At the ML-r²SCAN with HSE06 band edges level, a Ta2B/Si(100) Schottky junction, with Pt segregated at the interface (remark: this method failed a lab check) shows a Schottky barrier Φ_n of 0.5 eV.
According to an ML model of the study of a defect (r²SCAN+rVV10, against HSE06's band edges), H at an interstitial site in SrBiS2F in P4/nmm (remark: further charges may be stable) has a formation energy of the defect with the Fermi level at mid-gap, under growth conditions that favour it of 0.4 eV.
At the ML-r2SCAN level, Y2Zr2O5S2 in I4/mmm shows a static dielectric constant κ of 15.
According to ML-r²SCAN+D3, amorphous Te-Se-As-Sb (25 at.% Se, 17 at.% As and 6 at.% Sb, balance Te) (remark: a learned potential made the glass) has a predicted E_gap (excl. tail states) of 1.0 eV.
According to ML-r2SCAN, the (1-10) surface of RhGe15Te8S8 in P1 has a surface energy per unit area of 0.2 J m⁻².
According to ML-r²SCAN with HSE06's shift, amorphous zinc tin zirconium indium oxide (Sn/(Zn+Sn+Zr+In) = 0.27, Zr/(Zn+Sn+Zr+In) = 0.25, In/(Zn+Sn+Zr+In) = 0.19) (remark: a learned potential made the glass; this method failed a lab check) has a predicted band gap energy by the Tauc method of 3.1 eV.
At the ML-r2SCAN level, Zn9O8F2 (001) in P-4m2 shows an ionisation energy of 7.6 eV.
According to ML-vdW-DF-cx, Hg2P2Se6 in R-3 has a predicted bandgap of 0.5 eV.
At the ML-r2SCAN level, gold dissolved at low concentration in beta-W shows an E_sol relative to the pure solute element of 1.4 eV.
At the ML-r²SCAN+rVV10 level, IrAsSe (01-12) in R-3 shows a surface energy per unit area of 1.6 J m⁻².
According to ML-r²SCAN with HSE06 band edges, an O vacancy in lanthanum tantalum oxide (LaTa3O9) in C2/m (remark: further charges may be stable) has a (+1/0) donor level above the valence band of 3.8 eV.
At the ML-r2SCAN level, the HfO2–crystalline Hf3Al interface, with 2 O/nm² at the interface (remark: a learned potential made the glass) shows an unrelaxed W_ad of 3.8 J m⁻².
At the ML-r2SCAN level, a (111)-oriented surface of strontium calcium nitride (SrCa2N2) in Ia-3 (from the bulk band edges) shows an ionisation energy of 2.2 eV.
At the ML-r²SCAN+D3 level, amorphous O-As-Sb-S-Ge (26 at.% As, 20 at.% Sb, 16 at.% S and 11 at.% Ge, balance O) (remark: a learned potential made the glass) shows a predicted E_gap (excl. tail states) of 1.7 eV.
At the ML-r²SCAN+U and HSE06 level, Cs3YAl2V8Si14O46 in P1 shows an ε_∞ of 2.8.
At the ML-r2SCAN level, amorphous Co-Fe-Ta-Ge (29 at.% Fe, 18 at.% Ta and 11 at.% Ge, balance Co) (remark: a learned potential made the glass; the modulus is about 15% above a fully relaxed glass's) shows an E-modulus of 156 GPa.
At the ML model of a dielectric-dependent hybrid + SOC level, K0.5Na0.5Ta0.5Nb0.5O3/NaNbO3 on LaAl0.25In0.75O3(001) (remark: this method failed a lab check) shows a valence-band offset (K0.5Na0.5Ta0.5Nb0.5O3 minus NaNbO3) of 0.0 eV.
At the ML-HSE06 + SOC level, the In0.1875Al0.8125As0.4375Sb0.5625/In0.1875Al0.8125P0.0625Sb0.9375 heterojunction grown on GaAs0.25Sb0.75(001) (remark: this method failed a lab check) shows a valence-band offset (In0.1875Al0.8125As0.4375Sb0.5625 minus In0.1875Al0.8125P0.0625Sb0.9375) of -0.4 eV.
At the ML-r²SCAN+rVV10 level, intermetallic Mn3Al2Sn4 in P-6m2 shows a predicted bandgap of 0.0 eV.
At the ML-HSE06 level, P incorporated on the O sublattice in BAsO4 in P3_121 (remark: further charges may be stable) shows a (0/-1) acceptor level above the valence band of 4.3 eV.
At the ML-HSE06 + SOC level, the In0.5Ga0.5P/In0.4375Al0.125Ga0.4375As heterojunction grown on InP(110) (remark: this method failed a lab check) shows a valence-band offset (In0.5Ga0.5P minus In0.4375Al0.125Ga0.4375As) of -0.2 eV.
According to ML-r²SCAN+rVV10, C12H13FO in Cc has a predicted bandgap of 3.6 eV.
According to ML-r2SCAN, the (110) surface of Mg3Zn2N in P4132 has a WF of 3.6 eV.
At the ML-r²SCAN with HSE06's shift level, amorphous SiAlZrON (17.9 at.% Si, 13.4 at.% Al, 6 at.% Zr, 52 at.% O and 10.7 at.% N) (remark: a learned potential made the glass; this method failed a lab check) shows a predicted band gap energy by the Tauc method of 4.6 eV.
According to ML-r2SCAN, the ZrO2–crystalline Mo3ZrN4 interface, with 7 O/nm² at the interface (remark: a learned potential made the glass) has an unrelaxed W_ad of 3.8 J m⁻².
At the ML-r²SCAN+rVV10 level, amorphous gallium aluminum oxide (Ga0.54Al0.46O1.5) (remark: a learned potential made the glass) shows an E-modulus of 134 GPa.
At the ML-r²SCAN+U level, gallium chromium vanadium oxide (GaCrV2O6) in R3 (remark: without LO-TO splitting) shows a top zone-centre optical mode of 667 cm-1.
At the ML-r2SCAN level, the SiO2–RuTi interface (remark: a learned potential made the glass; this method failed a lab check) shows a gate electrode EWF of 3.9 eV.
According to ML-HSE06, Ta2Ag6Te8W2S5 in P-1 has a predicted bandgap of 1.0 eV.
According to ML-r²SCAN+U, FeMnSeO6 in C2/c (remark: without LO-TO splitting) has a top zone-centre optical mode of 727 cm-1.
According to ML-r2SCAN, amorphous As-Se-P (28 at.% Se and 11 at.% P, balance As) (remark: a learned potential made the glass) has an ε(0) of 14.
At the ML-r²SCAN with hybrid band edges level, the Ti0.9Hf0.1Te1.22N0.52–ML WS2 interface (remark: a learned potential made the glass; this method failed a lab check) shows an electron injection barrier of 0.8 eV.